| Crystal | Symmetry | Theory | Remark | Result |
|---|---|---|---|---|
| Gd2Ge2O7 | C2/m | ML-HSE | - | electronic permittivity 3.2 |
| glassy B80N20 (2.943 g/cc) | - | ML-r2SCAN+rVV10 | a learned potential made the glass | Young's modulus 548 GPa |
| Gd3Ge4Cu | R-3m, #166 | ML-r²SCAN | - | bulk modulus 84 GPa |
| NiCu2GeP4 | Cm, #8 | ML-r2SCAN+rVV10 | - | shear modulus 52 GPa |